Approximate values from a learned model for real and hypothetical materials:

When BaLaNbSnO6 (space group Cm) is calculated with ML-r2SCAN+U, the K is 90 GPa. We ran ML-r2SCAN on Ca2Fe2Ga (space group Immm) and found that its K is 50 GPa. We ran ML-r2SCAN on YZrSc4Fe18 (space group Im-3) and found that its K is 123 GPa. We ran ML-r2SCAN+U on Ba2TaCoO6 (space group I4/m) and found that its K is 159 GPa. We ran ML-r2SCAN on CaIr2BP (space group I4mm) and found that its K is 124 GPa. We ran ML-r2SCAN on Al13Co9Pt4W (space group Cmmm) and found that its K is 187 GPa. When ScPd3Au2 (space group Cmmm) is calculated with ML-r2SCAN, the K is 157 GPa. When NbVB2 (space group Amm2) is calculated with ML-r2SCAN, the K is 280 GPa. When CaY2Ni4Ga2 (space group C2/m) is calculated with ML-r2SCAN, the K is 91 GPa. We ran ML-r2SCAN+rVV10 on BiSb3Te6 (space group Cm) and found that its K is 29 GPa. We ran ML-r2SCAN on YMgNi4Al2 (space group P-1) and found that its K is 106 GPa. When TaNi3Al2 (space group P4/mmm) is calculated with ML-r2SCAN, the K is 194 GPa. When Rh4Pt2In2B (space group I4/mmm) is calculated with ML-r2SCAN, the K is 218 GPa. We ran ML-r2SCAN on strontium hydroxide (space group P2_1/c) and found that its K is 54 GPa. We ran ML-r2SCAN on MnCrON (space group P4/mmm) and found that its K is 201 GPa. We ran ML-r2SCAN+rVV10 on Nd2Ga2BiSbSe8 (space group Pm) and found that its K is 40 GPa. We ran ML-r2SCAN+rVV10 on In2Sn10Te13 (space group P-1) and found that its K is 32 GPa. We ran ML-r2SCAN on SrNb3O7N (space group Cm) and found that its K is 122 GPa. When Sr2CuZnAs2 (space group P-6m2) is calculated with ML-r2SCAN, the K is 56 GPa. We ran ML-r2SCAN on W3Mo2Rh (space group P4/mmm) and found that its K is 299 GPa. We ran ML-r2SCAN on NbZnAl2 (space group I4/mmm) and found that its K is 135 GPa. We ran ML-r2SCAN on Ti4BiC2Ga (space group P-6m2) and found that its K is 137 GPa. When Ag2MnSnF8 (space group P-1) is calculated with ML-r2SCAN, the K is 38 GPa. We ran ML-r2SCAN on Sn4Zr (space group I4/m) and found that its K is 64 GPa. We ran ML-r2SCAN on YRuCuSi2 (space group I-4m2) and found that its K is 148 GPa. When Ta5ReSi2 (space group P-4m2) is calculated with ML-r2SCAN, the K is 237 GPa. When Mg6NaCoO8 (space group P4/mmm) is calculated with ML-r2SCAN, the K is 162 GPa. When BiPd2Si2 (space group P4/mbm) is calculated with ML-r2SCAN, the K is 121 GPa. We ran ML-r2SCAN on Zr2AsPOs2 (space group Pnma) and found that its K is 220 GPa. When BaLaHf2Ti (space group P-3m1) is calculated with ML-r2SCAN, the K is 39 GPa. We ran ML-r2SCAN+rVV10 on ordered Hg0.125Cd0.875S (space group P4/mmm) and found that its K is 71 GPa. We ran ML-r2SCAN+rVV10 on B8H10C8NClO8 (space group P-1) and found that its K is 16 GPa.